Machine-learning estimates, not calculations

SiC (P63mc), vacancy-mediated iodine diffusion, 4H, on Si's site, paired with a vacancy of Si, charge +1
functional: ML-predicted HSE06
activation energy for migration: 5.75 eV